| Formula | Method | Remark | n-type barrier height [eV] |
|---|---|---|---|
| Fddd TiSi2(001) on I222 Ag2BaSnSe4(010) | ML-r2SCAN+rVV10 with HSE06 band edges | this method failed a lab check | 0.65 |
| P4/mmm TiAl (101)/P-4m2 HgCdTe2 (100) [zincblende (110)] | ML-r2SCAN+rVV10 with HSE06 band edges | this method failed a lab check | -0.52 |
| Fm-3m LaBi(100) on Pnma BiF3(101) | ML-r2SCAN+rVV10 with HSE06 band edges | this method failed a lab check | 0.88 |
| C2/m CuAl(001) on R-3 CaPdF6(11-20) | ML-r2SCAN+rVV10 with HSE06 band edges | this method failed a lab check | 0.87 |
| Fm-3m LaMg3 (110)/Fm-3m MgO (100) | ML-r2SCAN+rVV10 with HSE06 band edges | this method failed a lab check | 2.48 |
| C2/m Ni3Sn4 (100)/Fm-3m Na2S (111), lattice match 3 | ML-r2SCAN+rVV10 with HSE06 band edges | this method failed a lab check | 0.92 |
| P42/mnm TaO2(110) on Pnma SnSe(100) | ML-r2SCAN+rVV10 with HSE06 band edges | this method failed a lab check | 0.14 |
| Im-3m Nb (100)/P213 RuSi (110) | ML-r2SCAN+rVV10 with HSE06 band edges | this method failed a lab check | 0.46 |
| P6/mmm NdGa2 (10-11)/Ia-3d Y3Al5O12 (100) | ML-r2SCAN+rVV10 with HSE06 band edges | this method failed a lab check; 4f levels left out | 1.66 |
| Fm-3m Ir (100)/I4122 CdAs2 (100) | ML-r2SCAN+rVV10 with HSE06 band edges | this method failed a lab check | 0.07 |
| Fm-3m Ni (100)/Pnma LaYO3 (110) | ML-r2SCAN+rVV10 with HSE06 band edges | this method failed a lab check | 3.09 |
| I41/amd Sn (101)/P42/mnm ZnF2 (100), lattice match 2 | ML-r2SCAN+rVV10 with HSE06 band edges | this method failed a lab check | 0.80 |
| Fd-3m ZrMo2(110) on I-42d CuAlS2(110) | ML-r2SCAN+rVV10 with HSE06 band edges | this method failed a lab check | 1.35 |
| P-3m1 PtSe2(0001) on P213 RuSi(110) | ML-r2SCAN+rVV10 with HSE06 band edges | this method failed a lab check | 0.27 |
| Fm-3m Cu (111)/P-4m2 CdZnTe2 (001) [zincblende (100)] | ML-r2SCAN+rVV10 with HSE06 band edges | this method failed a lab check | 0.73 |
| Pbam Ti9Se2 (010)/Pm-3m CsBr (110) | ML-r2SCAN+rVV10 with HSE06 band edges | this method failed a lab check | 1.42 |
| Fm-3m TiN (100)/P-4m2 AlGaAs2 (100) [zincblende (110)] | ML-r2SCAN+rVV10 with HSE06 band edges | this method failed a lab check | 1.08 |
| Pm-3m LaZn (110)/Pnnm Bi2O2S (110), lattice match 3 | ML-r2SCAN+rVV10 with HSE06 band edges | this method failed a lab check | -0.61 |
| P-3m1 HfTe2 (0001)/Pm-3m CsPbF3 (100) | ML-r2SCAN+rVV10 with HSE06 band edges | this method failed a lab check | 2.65 |
| P-31m Ta2N(10-10) on P63/m Sn3N4(10-10) | ML-r2SCAN+rVV10 with HSE06 band edges | this method failed a lab check | -0.27 |
| Fd-3m YIr2 (100)/I4/mmm Bi2O2Se (112) | ML-r2SCAN+rVV10 with HSE06 band edges | this method failed a lab check | -0.46 |
| I4/mmm In (001)/I4/mmm Ba2ZnN2 (101) | ML-r2SCAN+rVV10 with HSE06 band edges | this method failed a lab check | 0.14 |
| P-6m2 TaN(10-10) on P-3m1 MgI2(0001) | ML-r2SCAN+rVV10 with HSE06 band edges | this method failed a lab check | 2.84 |
| Pm-3m RuAl (100)/R-3c Al2O3 (01-12), lattice match 4 | ML-r2SCAN+rVV10 with HSE06 band edges | this method failed a lab check | 4.03 |